{"formula": "MnPt3O4", "sg": "Pm-3n, no. 223", "xc": "ML-DFT (r2SCAN)", "compression modulus [GPa]": 218}
{"formula": "Hf6Mg3Mn3As4O24", "sg": "I4, no. 79", "xc": "ML-r2SCAN+U", "compression modulus [GPa]": 147}
{"formula": "BaSnAsP", "sg": "P-1", "case": "(114) surface", "xc": "ML-DFT (r2SCAN)", "ionization energy [eV]": 4.0}
{"formula": "Sr3AlInAs4", "sg": "Pnnm", "xc": "ML-r2SCAN+rVV10", "shear elastic modulus [GPa]": 30}
{"formula": "Mg2Au4ZnAl", "sg": "R-3m", "xc": "ML-DFT (r2SCAN)", "ΔH_f [eV per atom]": -0.4}
{"formula": "melt-quenched amorphous 37.4ZrO2–17Al2O3–32.7MgO–12.9SiO2 (mol%)", "xc": "ML-r2SCAN+rVV10", "remark": "a learned potential made the glass", "elastic modulus (E) [GPa]": 127}
{"formula": "SrxPb1−xGeO3 (x = 0.5)/NaSbO3 heterojunction, coherently strained to (001)-oriented SrGeO3", "xc": "an ML model of a dielectric-dependent hybrid + spin-orbit coupling", "remark": "this method failed a lab check", "conduction band offset of NaSbO3 with respect to Sr0.5Pb0.5GeO3 [eV]": 0.7}
{"formula": "TaSb2AuO9", "sg": "Pnna, no. 52", "xc": "ML-DFT (r2SCAN)", "remark": "without LO-TO splitting", "maximum zone-center phonon frequency (no LO-TO splitting) [cm^-1]": 893}
{"formula": "Mg", "sg": "P6_3/mmc, no. 194", "case": "dilute Al dopant", "xc": "ML-DFT (r2SCAN)", "solution energy E_sol (elemental solute reference) [eV]": 0.0}
{"formula": "I4/mmm TiAl3 (112)/Pnna GeAsSe (001)", "xc": "ML-r2SCAN+rVV10", "remark": "this method failed a lab check", "interface separation energy [J m⁻²]": 1.0}
{"formula": "Ca2MnAlO5", "sg": "Ima2, no. 46", "case": "one manganese and one aluminum atom with their lattice sites swapped, charge: 0", "xc": "ML-r2SCAN+U", "antisite pair formation energy (nearby sites) [eV]": 1.3}
{"formula": "GdPtAl2", "sg": "Cmcm, no. 63", "xc": "ML-r2SCAN, quasi-harmonic to first order", "mean linear thermal expansion coefficient at 300 K from r2SCAN [×10⁻⁶ K⁻¹]": 9}
{"formula": "CaMg2V2O8", "sg": "I-4c2, no. 120", "xc": "ML-DFT (r2SCAN)", "optical dielectric constant": 3.6}
{"formula": "amorphous Al48Sr19Ta17Si16 oxide", "xc": "ML-DFT (r2SCAN)", "remark": "a learned potential made the glass", "predicted E_g including tail states [eV]": 4.2}
{"formula": "Na2Mg30Zn8O39", "sg": "Cmmm, no. 65", "case": "neutral missing oxygen atom, O-rich", "xc": "ML-DFT (r2SCAN)", "energy of formation [eV]": 5.5}
{"formula": "ScInAl2O6", "sg": "P2_1/m, no. 11", "xc": "ML-DFT (r2SCAN)", "remark": "without LO-TO splitting", "maximum zone-center phonon frequency (no LO-TO splitting) [cm^-1]": 770}